Au3Ta on hafnium silicate | ML-DFT-r2SCAN (remark: a learned potential made the glass) | rigid work of separation 0.39 J m⁻²